Estimates, from a fitted model

ML-estimated energy gap [electron volts]:
CsRbZrS3 (Cmcm): 2.4
AlAg1.3125Tl0.4375As5.75Se11: 1.4
LaH2O4: 4.6
MoSe3S8: 1.7
BaBr0.97F0.03I: 5.5
K4Li0.12Na1.88TeO6: 3.4
InTlSeS (I-42d): 1.9
CsBi3O5: 2.7
BiSbSe2S (R3m): 0.48
Co0.3Bi0.7F3: 3.0
KCa2Ta3O10: 3.9
Mg3CeRu2O9: 0.9
RbCSe3: 2.4
Mg3PdO8B1.94Sc0.06: 2.4
Pt0.679Bi0.291S2: 0.9
Mn0.26Zn0.74SiN2 (Pna21): 4.0